Machine-learning estimates, not calculations

Task: estimate the ML-estimated r²SCAN+rVV10 result for I4/mmm Hf3Te2(001) on a P6_3/m Nb3Se4(10-10) substrate.
Answer: work of separation 0.8 J/m2

Task: estimate the ML-estimated r²SCAN+rVV10 result for Cmcm CrB(111) on I4/mcm CuAl2(110).
Answer: work of separation 3.2 J/m2

Q: What does ML-estimated r²SCAN+rVV10 give for palladium(111)/rutile-type germanium dioxide (110) (remark: this method failed a lab check: a work of adhesion's change between two substrates)?
A: The work of separation is 1.1 J/m2.

Q: What does ML-estimated r²SCAN+rVV10 give for Pbam Y4C5(110) on a P-3m1 lanthanum oxysulfide (0001) substrate (remark: this method failed a lab check: work of separation)?
A: The work of separation is 1.2 J/m2.

Task: estimate the ML-estimated r²SCAN+rVV10 result for Pm-3m ZrRu(100) on a Pnma strontium zirconate (010) substrate (remark: this method failed a lab check: work of separation).
Answer: work of separation 1.9 J/m2

Task: estimate the ML-estimated r²SCAN+rVV10 result for beryllium(0001)/4H-type silicon carbide (10−10) (remark: this method failed its lab check).
Answer: work of separation 2.7 J/m2

Q: What does ML-estimated r²SCAN+rVV10 give for Im-3m iron(111) on a Fm-3m SnF3(111) substrate (remark: this method failed a lab check: work of separation)?
A: The work of separation is 1.2 J/m2.

Task: estimate the ML-estimated r²SCAN+rVV10 result for I4/mmm tungsten disilicide (001) on a P6/mmm NbAu2(11-20) substrate.
Answer: work of separation 3.6 J/m2

Task: estimate the ML-estimated r²SCAN+rVV10 result for F-43m gallium arsenide (100) on a Fm-3m magnesium selenide (100) substrate.
Answer: work of separation 0.8 J/m2

Task: estimate the ML-estimated r²SCAN+rVV10 result for Fm-3m tantalum carbide (100) on a P6_3/mmc rhodium monotelluride (10-10) substrate.
Answer: work of separation 1 J/m2

Task: estimate the ML-estimated r²SCAN+rVV10 result for Fddd Ag2SO4(001) on I-42d CuInSe2(103).
Answer: work of separation 0.9 J/m2

Q: What does ML-estimated r²SCAN+rVV10 give for Pnnm chromium tetraboride (101) on an I4_1/amd titanium dioxide (112) substrate (remark: this method failed a lab check: work of separation)?
A: The work of separation is 2 J/m2.